Surrogate-model predictions

With surrogate r2SCAN+rVV10, we obtain for a LaSF(001)/SmSF(001) stack a work of separation of 1.17 J/m². With surrogate r2SCAN+rVV10, we obtain for an Au(110)/NbAs(101) stack a work of separation of 2.48 J/m². With surrogate r2SCAN+rVV10, we obtain for a TbPO$_4$(110)/AlGaN$_2$(110) [wurtzite (10-10)] stack a work of separation of 1.26 J/m². With surrogate r2SCAN+rVV10, we obtain for the InTaO$_4$(010)–Ni(001) interface (remark: this method failed a lab check: a work of adhesion's change between two substrates) a work of separation of 1.94 J/m². With surrogate r2SCAN+rVV10, we obtain for a SrGa$_4$(112)/PaAs$_2$(001) stack a work of separation of 1.04 J/m². Calculations on a K(100)/RuSi(100) stack with surrogate r2SCAN+rVV10 (remark: this method failed a lab check: work of separation) yield a work of separation of 1.22 J/m². With surrogate r2SCAN+rVV10, we obtain for a FePt(101)/PbS(110) stack (remark: this method failed a lab check: work of separation) a work of separation of 1.25 J/m². With surrogate r2SCAN+rVV10, we obtain for an YPt$_3$(110)/Rb$_2$CaH$_4$(001) stack (remark: this method failed a lab check: work of separation) a work of separation of 1.43 J/m². With surrogate r2SCAN+rVV10, we obtain for an YPtSb(110)/AgInS$_2$(110) stack a work of separation of 1.4 J/m². Calculations on P4/mbm Nb3B2(100) on F-43m ZrCoBi(110) with surrogate r2SCAN+rVV10 (remark: this method failed a lab check: work of separation) yield a work of separation of 3.57 J/m². With surrogate r2SCAN+rVV10, we obtain for Pm-3m SrMg(110) on R-3m RbTmS2(10-14) (remark: this method failed a lab check: work of separation) a work of separation of 1.05 J/m². With surrogate r2SCAN+rVV10, we obtain for Pm-3m YMg(110) on F-43m ScPtSb(110) (remark: this method failed a lab check: work of separation) a work of separation of 2.17 J/m².